Neural-network predictions for materials that may not exist (not simulated directly)

## magnesium platinum titanium oxide Mg15PtTi16O48 [P1, triclinic], temperature: 300
ML-r2SCAN results
isotopically pure average lattice thermal conductivity at 300 K (r2SCAN, BTE): 5.3 W/m·K

## Sc3MnAlS7 [P63], at 300 K
ML-r2SCAN results
lattice thermal conductivity κ_pure of isotopically pure material: 2.38 W/m·K

## copper iron sulfide CuFe2S3 [Pnma, orthorhombic], at T = 300 K
ML-r2SCAN results
lattice thermal conductivity κ_pure of isotopically pure material: 6.7 W/m·K

## BiP3S8 [Fmm2], at 300 K
ML-r2SCAN results
lattice thermal conductivity κ_pure of isotopically pure material: 0.80 W/m·K

## Mn2GeO5 [C2/c, monoclinic], at T = 300 K
ML-r2SCAN+U results
lattice thermal conductivity κ_pure of isotopically pure material: 5.5 W/m·K

## Th3ScMn3InSe12 [Im-3, cubic], at T = 300 K
ML-r2SCAN+rVV10 results
lattice thermal conductivity κ_pure of isotopically pure material: 0.78 W/m·K

## hafnium tin oxide HfSnO4 [I41/amd, tetragonal], at T = 300 K
ML-r2SCAN+U results
lattice thermal conductivity κ_pure of isotopically pure material: 6.7 W/m·K

## ZnCN2 [R-3m, rhombohedral]
ML-r2SCAN+rVV10 results
isotopically pure average lattice thermal conductivity at 300 K (r2SCAN, BTE): 5.4 W/m·K

## indium telluride In4Te3 [Pnnm, orthorhombic]
ML-r2SCAN results
isotopically pure average lattice thermal conductivity at 300 K (r2SCAN, BTE): 0.61 W/m·K

## Th2N2S [I4/mmm, tetragonal]
ML-r2SCAN results
isotopically pure average lattice thermal conductivity at 300 K (r2SCAN, BTE): 13.7 W/m·K

## magnesium indium selenide Mg2In2Se5 [P-3m1, trigonal], at T = 300 K
ML-r2SCAN+rVV10 results
lattice thermal conductivity κ_pure of isotopically pure material: 3.4 W/m·K

## barium hafnium zirconium oxide Ba4HfZrO8 [Pbam, orthorhombic], temperature: 300
ML-r2SCAN results
isotopically pure average lattice thermal conductivity at 300 K (r2SCAN, BTE): 2.90 W/m·K